# Neural-network predictions for known or invented materials (not simulated directly)

Q: What does ML-r2SCAN meta-GGA give for cubic Y6Pu6Sc3O22 (Fd-3m, No. 227)?
A: The estimated VBM–CBM gap is 0.00 eV.

Task: estimate the ML-r2SCAN meta-GGA result for rhombohedral zinc succinate (R3, No. 146).
Answer: estimated VBM–CBM gap 5.75 eV

Q: What does ML-r2SCAN+rVV10 give for tetragonal Ag2MnInSe4 (I-4, No. 82)?
A: The estimated VBM–CBM gap is 0.00 eV.

Q: What does ML-r2SCAN meta-GGA give for tetragonal SeCo2Ru5 (P4/mmm, No. 123)?
A: The estimated VBM–CBM gap is 0.00 eV.